K3ZrCl6 (P21/c); ML-r2SCAN+U+rVV10; estimated band gap: 1.2 eV
Li2ZrSb2 (No. 186); ML-r2SCAN; estimated band gap: 0.0 eV
BaCu2InS4 (No. 121); ML-rev-vdW-DF2; estimated band gap: 0.0 eV
AgSbP2S6 (No. 2); ML-r2SCAN+rVV10; estimated band gap: 1.5 eV
FrSnAlF6 (No. 74); ML-r2SCAN+U; estimated band gap: 4.6 eV
MgZn4InAlO8 (No. 6); ML-r2SCAN; estimated band gap: 1.8 eV
Ag3Ti3S8 (No. 2); ML-r2SCAN; estimated band gap: 0.0 eV
GaSi8Pt4Au3 (R-3m); ML-r2SCAN; estimated band gap: 0.0 eV
MgBe3Se4 (I-42m); ML-optB86b-vdW; estimated band gap: 2.8 eV
ScCrIr14 (No. 123); ML-r2SCAN; estimated band gap: 0.0 eV
Sr3MgNi6O12 (No. 8); ML-PBEsol; estimated band gap: 0.0 eV
CsZnV3O9 (No. 40); ML-PBEsol; estimated band gap: 2.6 eV
CoPd6As (No. 123); ML-r2SCAN; estimated band gap: 0.0 eV
Y6Zn12In6SiNi6 (No. 139); ML-r2SCAN; estimated band gap: 0.0 eV
CaAgAl5 (No. 123); ML-r2SCAN; estimated band gap: 0.0 eV
Ca3AlN (No. 221); ML-r2SCAN; estimated band gap: 0.0 eV
Ca3Y3MgSe8 (No. 166); ML-r2SCAN+rVV10; estimated band gap: 0.0 eV
(N2H6)Cl2 (Pa-3); ML-r2SCAN+D4; estimated band gap: 5.9 eV
CsNi9Sc16 (P4/mmm); ML-r2SCAN+rVV10; estimated band gap: 0.0 eV
Sr3Ca6Co3As8O32 (P-1); ML-r2SCAN+U; estimated band gap: 3.5 eV
Tl2SF4 (No. 129); ML-r2SCAN+U; estimated band gap: 2.8 eV
BaCa3Ni5Sn3Ge2 (Cmcm); ML-r2SCAN; estimated band gap: 0.0 eV
V2ZnSi3 (No. 1); ML-r2SCAN; estimated band gap: 0.0 eV
IrRh2 (No. 65); ML-r2SCAN; estimated band gap: 0.0 eV